Surrogate-model predictions

| Formula | Functional | Remark | Ideal work of separation [J/m²] |
|---|---|---|---|
| VB<sub>2</sub>(10-11)/BiOBr(001) junction | surrogate r2SCAN+rVV10 | this method failed a lab check: work of separation | 0.37 |
| TmIn<sub>3</sub>(100)/ScPdSb(100) junction | surrogate r2SCAN+rVV10 | this method failed a lab check: work of separation | 2.12 |
| I4/mmm WSi2(101) on Pnma Sr2Ge(010) | surrogate r2SCAN+rVV10 | this method failed a lab check: work of separation | 2.02 |
| B(10-11)/CsCuO(110) junction | surrogate r2SCAN+rVV10 | - | 0.54 |
| TiN(100)/CoGa<sub>3</sub>(001) junction | surrogate r2SCAN+rVV10 | - | 2.01 |
| Mg(0001)/Ca<sub>4</sub>P<sub>2</sub>O(001) junction | surrogate r2SCAN+rVV10 | this method failed a lab check: work of separation | 0.71 |
| P4/mbm Mo3B2(201) on Pnma Pt2Ge3(100) | surrogate r2SCAN+rVV10 | - | 3.33 |
| cubic La(111)/Cu<sub>2</sub>MgSiS<sub>4</sub>(010) junction | surrogate r2SCAN+rVV10 | this method failed a lab check: work of separation | 1.41 |
| NiGe(001)/Cr(100) junction | surrogate r2SCAN+rVV10 | - | 3.29 |
| ZrRh<sub>3</sub>(100)/InGaO<sub>3</sub>(0001) junction | surrogate r2SCAN+rVV10 | this method failed a lab check: work of separation | 2.36 |
| Ce(111) on Ga<sub>2</sub>O<sub>3</sub>(100) (β-gallia type) | surrogate r2SCAN+rVV10 | this method failed a lab check: a work of adhesion's change between two substrates | 1.53 |
| Fm-3m NdTe(100) on P63mc AlN(10-10) | surrogate r2SCAN+rVV10 | this method failed a lab check: work of separation | 1.19 |
| ScSb(100)/Ca<sub>4</sub>Bi<sub>2</sub>O(001) junction | surrogate r2SCAN+rVV10 | this method failed a lab check: work of separation | 0.56 |
| NbSe<sub>2</sub>(0001)/BP(100) junction | surrogate r2SCAN+rVV10 | this method failed a lab check: work of separation | 1.02 |
| Cmcm HfSi2(010) on I4/m Ti5Te4(110) | surrogate r2SCAN+rVV10 | - | 1.79 |
| Cs<sub>2</sub>GeF<sub>6</sub>(110)/RbCaF<sub>3</sub>(110) junction | surrogate r2SCAN+rVV10 | - | 0.42 |